Estimates, from a fitted model

# ML-estimated energy gap [eV]; ML-estimated Young's modulus [GPa]; ML-estimated formation enthalpy per atom [eV/atom]; ML-estimated Debye temperature [K]; ML-estimated bulk modulus [GPa]
As2Cs2Ge 1.3, 21, -0.51, 137, 16.5
BaPt0.71Ti0.29O3 2.1, 130, -2.2, 323, 115
LaMnCuS3 2.0, 80, -1.5, 284, 65
Dy2OSI2 3.6, 48, -2.5, 176, 32.3
Al(AsS2)3 2.2, 26, -0.45, 211, 15.6
Pb0.49Sn0.51S (Pnma, orthorhombic) 1.1, 50, -0.53, 197, 38.5
KEuTe2 1.2, 32, -1.5, 154, 26.1
FMoO6PSr 3.4, 80, -2.7, 374, 62
K0.97Rb0.03NbSe2O7 4.0, 56, -1.8, 299, 28.8
SiO1.85S0.15 7.2, 80, -3.0, 530, 42.2
LiLa3SnS7 2.6, 69, -1.9, 272, 55
Ce2N2O 1.8, 180, -2.4, 391, 144
NaSiB6 (Cmce, orthorhombic) 2.2, 240, -0.17, 957, 132
Al2Tl2SeS3 2.5, 38, -1.0, 185, 31.7
LiFeI4S1.2O10.8 2.4, 48, -1.0, 239, 40.1
Bi2Te2Se0.95P0.05 0.28, 48, -0.20, 164, 39.2